Estimates, from a fitted model

# ML-estimated minimum direct gap [eV]; ML-estimated Debye characteristic temperature [kelvin]; ML-estimated elastic modulus [GPa]; ML-estimated maximum zone-centre phonon frequency [cm⁻¹]
Cs2AgBiBr4.5I1.5 is 2.4, 130, 22.3, 173
CsKS is 3.6, 163, 21.2, 181
CsY2Ag3Te5 (Cmcm, No. 63) is 1.4, 164, 43.3, 177
NbO0.89N0.95Br0.05 is 2.2, 551, 286, 822
Ca3Er6H16S20 is 3.1, 298, 56, 1863
Al2Te2.9S0.1 is 2.0, 197, 38.2, 422
SrYCuSe2.76S0.24 is 2.2, 245, 72, 236
NaK(PSe4)2 is 2.3, 163, 20.2, 445
TlSi6Se8 is 2.3, 183, 31.4, 554
H6AuC3SBrN2 is 3.2, 186, 16.0, 3268
RbBaSn2AsSe8 is 2.0, 161, 30.1, 287
V4MnS8 is 0.69, 356, 91, 415
Na0.95Ag0.05I is 4.9, 163, 20.7, 129
NbCrHg2S6 is 1.3, 215, 57, 434
TbAgSnTe2S is 1.0, 188, 53, 235
Ta0.5Hf0.5NO (P2_1/c, No. 14) is 2.5, 472, 315, 873